These calculated values have been blurred a little, so none is exact

Calculations on the P(Si)–N(O) pair in α-quartz SiO2 with approximate HSE06 yield a charge-state transition level (+1/0) referenced to the VBM of 1.32 eV. With approximate HSE06, we obtain for the Sn(Si)–N(Si) pair in Si a charge-state transition level (+1/0) referenced to the VBM of 0.98 eV. Calculations on the V(O)–C(O) pair in monoclinic HfO2 (P2_1/c) with approximate HSE06 yield a charge-state transition level (+4/0) referenced to the VBM of 2.82 eV. With approximate HSE06, we obtain for La on Zr's site in HfZrO4 (Pc) (an ordered alloy) a charge-state transition level (0/-1) referenced to the VBM of 1.15 eV. With approximate HSE06, we obtain for Ge on Al's site next to Hf on Al's site in wurtzite AlN (P63mc) a charge-state transition level (+2/0) referenced to the VBM of 3.92 eV. With approximate HSE06, we obtain for the Ge(Zr)–Al(Zr) pair in monoclinic ZrO2 (P2_1/c) a charge-state transition level (-1/-3) referenced to the VBM of 3.71 eV.